{"formula": "LaMg3(110)/CeO2(110)", "xc": "ML-r2SCAN+rVV10 with HSE06 band edges", "remark": "this method failed a lab check", "n-type Schottky barrier height [eV]": 0.67}
{"formula": "amorphous Ge14Se86 (at.%)", "xc": "ML-r2SCAN+D3", "remark": "a learned potential made the glass", "ΔE_f [eV per atom]": -0.03}